Formula	Space group	Theory	Remark	Result
Fm-3m ThP(100) on Fm-3m LaN(100)	-	ML-r2SCAN+rVV10	this method failed a lab check	interfacial work of separation 1.24 J m-2
Ba3Ga3Ti2NbO14	Pnma, No. 62	ML-r²SCAN	-	effective mass of electrons 3.7 mₑ